Output of a DFT surrogate for real and hypothetical materials (not calculations).

When SrRhPdGe2 (space group I-4m2) is calculated with ML-r2SCAN, the E_f is -0.7 eV atom⁻¹.